Predictions of a model fitted to DFT for known or invented materials (not first-principles results):

Q: What does ML-r2SCAN give for La3IrGe3 [Pnma]?
A: The estimated bandgap is 0.00 eV.

Task: estimate the ML-r2SCAN result for Na4ScGe6N13 [P3m1, #156].
Answer: estimated bandgap 1.76 eV

Q: What does ML-r2SCAN+U give for TiMn2SnP2O12 [Pbcn]?
A: The estimated bandgap is 1.16 eV.

Task: estimate the ML-r2SCAN result for indium molybdenum carbide (In3Mo4C2) [Cmc2_1, #36].
Answer: estimated bandgap 0.00 eV

Q: What does ML-r2SCAN+rVV10 give for RbBaTaSe3S [R3]?
A: The estimated bandgap is 2.33 eV.

Task: estimate the ML-r2SCAN+rVV10 result for tin arsenide (Sn3As2) [C2/m, #12].
Answer: estimated bandgap 0.00 eV

Task: estimate the ML-r2SCAN result for calcium palladium copper arsenide (Ca3Pd2Cu2As4) [P-3m1, #164].
Answer: estimated bandgap 0.00 eV

Q: What does ML-r2SCAN+U give for lanthanum nickel zinc oxide (La2NiZnO6) [C2/m, #12]?
A: The estimated bandgap is 1.09 eV.

Task: estimate the ML-r2SCAN+rVV10 result for Y2SeS2 [P-3m1, #164].
Answer: estimated bandgap 2.27 eV

Task: estimate the ML-r2SCAN result for strontium iron silicide (Sr3Fe4Si4) [I-43m, #217].
Answer: estimated bandgap 0.00 eV

Q: What does ML-r2SCAN+rVV10 give for Li2Ga2Sb3 [P21/c]?
A: The estimated bandgap is 0.31 eV.

Task: estimate the ML-r2SCAN result for intermetallic Zr3Pd2Cu [P4/mmm, #123].
Answer: estimated bandgap 0.00 eV